1. cubic ZnBeSe2 [F-43m, #216]: ML-r2SCAN and r2SCAN+rVV10 static k value 8.6